Properties predicted by machine learning.

With ML-r2SCAN+rVV10, we obtain for amorphous Ge74Si26 oxide (remark: a learned potential made the glass) a formation energy E_f of -2.04 eV/atom. With ML-r2SCAN+rVV10, we obtain for glassy Ge0.83Si0.17O2 (remark: a learned potential made the glass) a formation energy E_f of -1.93 eV/atom. With ML-r2SCAN+rVV10, we obtain for amorphous Zr46Hf31La23 oxide (remark: a learned potential made the glass) a formation energy E_f of -3.73 eV/atom. Calculations on amorphous In13Ge9Te78 with ML-r2SCAN+rVV10 (remark: a learned potential made the glass) yield a formation energy E_f of -0.04 eV/atom. Calculations on glassy Ge0.05Si0.09Te0.12Se0.74 with ML-r2SCAN+rVV10 (remark: a learned potential made the glass) yield a formation energy E_f of -0.08 eV/atom. Calculations on glassy B0.59Ga0.27Si0.14O1.57 with ML-r2SCAN+rVV10 (remark: a learned potential made the glass) yield a formation energy E_f of -2.41 eV/atom. Calculations on amorphous Mn76Y24 oxide with ML-r2SCAN+rVV10 (remark: a learned potential made the glass) yield a formation energy E_f of -2.13 eV/atom. With ML-r2SCAN+rVV10, we obtain for amorphous Ga42Ta31Ni19In8 oxide (remark: a learned potential made the glass) a formation energy E_f of -2.37 eV/atom. Calculations on glassy Nb0.17B0.71N0.12 (mass density 2.292 g cm⁻³) with ML-r2SCAN+rVV10 (remark: a learned potential made the glass) yield a formation energy E_f of -0.23 eV/atom. With ML-r2SCAN+rVV10, we obtain for glassy YMgOxNy (Y:Mg = 90:10, O:N = 80:20) (remark: a learned potential made the glass) a formation energy E_f of -3.24 eV/atom. With ML-r2SCAN+rVV10, we obtain for amorphous Se49P26Hf25 oxide (remark: a learned potential made the glass) a formation energy E_f of -2.08 eV/atom. With ML-r2SCAN+rVV10, we obtain for glassy Al0.49Ca0.24Y0.14Te0.13O1.445 (remark: a learned potential made the glass) a formation energy E_f of -3.06 eV/atom. Calculations on glassy LaSiOxNy (La:Si = 91:9, O:N = 66:34) with ML-r2SCAN+rVV10 (remark: a learned potential made the glass) yield a formation energy E_f of -2.83 eV/atom. With ML-r2SCAN+rVV10, we obtain for glassy K0.92Zn0.05Ge0.03O0.57 (remark: a learned potential made the glass) a formation energy E_f of -1.45 eV/atom. With ML-r²SCAN, we obtain for non-crystalline Fe0.68Ti0.19B0.13 (remark: a learned potential made the glass) a formation energy E_f of -0.01 eV/atom. With ML-r2SCAN+rVV10, we obtain for glassy Sb0.23Te0.48S0.29 (remark: a learned potential made the glass) a formation energy E_f of -0.02 eV/atom.